Compound & Symmetry & System & Method & ΔE for site exchange of a nearby atom pair [eV] \\
\hline
Hf$_{2}$Co$_{4}$Si$_{5}$ (hafnium cobalt silicide) & Ibam, No. 72 & Co and Hf on each other's sites, charge: 0 & ML-DFT (r2SCAN) & 3.2 \\